# Values estimated by a neural network for materials that may not exist

ML-r2SCAN+rVV10 run on bilayer Sr2CuO2Br2 (remark: this method failed a lab check) finished: work of separation = 0.297 J/m²
ML-r2SCAN+rVV10 run on bilayer La2PBr2 (remark: this method failed a lab check) finished: work of separation = 0.203 J/m²
ML-r2SCAN+rVV10 run on bilayer PbSb2Te2S2 (remark: this method failed a lab check) finished: work of separation = 0.306 J/m²
ML-r2SCAN+rVV10 run on Lu2CI2 homobilayer (remark: this method failed a lab check) finished: work of separation = 0.252 J/m²
ML-r2SCAN+rVV10 run on BL Sc2GeI2 (SG #166) (remark: this method failed a lab check) finished: work of separation = 0.249 J/m²
ML-r2SCAN+rVV10 run on 2L-Bi (group 64) (remark: this method failed a lab check) finished: work of separation = 0.374 J/m²
ML-r2SCAN+rVV10 run on NbOsS4 homobilayer (remark: this method failed a lab check) finished: work of separation = 0.370 J/m²
ML-r2SCAN+rVV10 run on bilayer BiSe2O5(OH) (remark: this method failed a lab check) finished: work of separation = 0.300 J/m²
ML-r2SCAN+rVV10 run on Zn2Bi2Se5 homobilayer (remark: this method failed a lab check) finished: work of separation = 0.339 J/m²
ML-r2SCAN+rVV10 run on MgBi2Se4 homobilayer (remark: this method failed a lab check) finished: work of separation = 0.285 J/m²
ML-r2SCAN+rVV10 run on Sb2Te2S homobilayer (remark: this method failed a lab check) finished: work of separation = 0.308 J/m²
ML-r2SCAN+rVV10 run on YPSe4 homobilayer (remark: this method failed a lab check) finished: work of separation = 0.238 J/m²
ML-r2SCAN+rVV10 run on bilayer CuF(OH) (remark: this method failed a lab check) finished: work of separation = 0.862 J/m²
ML-r2SCAN+rVV10 run on bilayer Ti2AsTe2 (remark: this method failed a lab check) finished: work of separation = 0.371 J/m²
ML-r2SCAN+rVV10 run on LiAlP2S6 homobilayer (remark: this method failed a lab check) finished: work of separation = 0.230 J/m²
ML-r2SCAN+rVV10 run on NiBr2 homobilayer (remark: this method failed a lab check) finished: work of separation = 0.220 J/m²
ML-r2SCAN+rVV10 run on MoSCl3 homobilayer (remark: this method failed a lab check) finished: work of separation = 0.202 J/m²
ML-r2SCAN+rVV10 run on NiS homobilayer (remark: this method failed a lab check) finished: work of separation = 0.454 J/m²
ML-r2SCAN+rVV10 run on NbS3 homobilayer (remark: this method failed a lab check) finished: work of separation = 0.337 J/m²
ML-r2SCAN+rVV10 run on bilayer AgTe2Cl (remark: this method failed a lab check) finished: work of separation = 0.370 J/m²
ML-r2SCAN+rVV10 run on VCl2 homobilayer (remark: this method failed a lab check) finished: work of separation = 0.203 J/m²
ML-r2SCAN+rVV10 run on AgC2N2H2Se2Cl homobilayer (remark: this method failed a lab check) finished: work of separation = 0.308 J/m²
ML-r2SCAN+rVV10 run on NbTe4I homobilayer (remark: this method failed a lab check) finished: work of separation = 0.284 J/m²
ML-r2SCAN+rVV10 run on TaReTe4 homobilayer (remark: this method failed a lab check) finished: work of separation = 0.347 J/m²
ML-r2SCAN+rVV10 run on MgCu3Cl2(OH)6 homobilayer (remark: this method failed a lab check) finished: work of separation = 0.740 J/m²
ML-r2SCAN+rVV10 run on CrSeBr homobilayer (remark: this method failed a lab check) finished: work of separation = 0.242 J/m²
ML-r2SCAN+rVV10 run on SbSe2I2 homobilayer (remark: this method failed a lab check) finished: work of separation = 0.233 J/m²
ML-r2SCAN+rVV10 run on HfNI homobilayer (remark: this method failed a lab check) finished: work of separation = 0.277 J/m²
ML-r2SCAN+rVV10 run on BL MgCl2 (SG #164) (remark: this method failed a lab check) finished: work of separation = 0.168 J/m²
ML-r2SCAN+rVV10 run on bilayer Na2NiS2O6(H2O)2 (remark: this method failed a lab check) finished: work of separation = 0.481 J/m²
ML-r2SCAN+rVV10 run on LiReO2F4 homobilayer (remark: this method failed a lab check) finished: work of separation = 0.296 J/m²
ML-r2SCAN+rVV10 run on LaHI2 homobilayer (remark: this method failed a lab check) finished: work of separation = 0.206 J/m²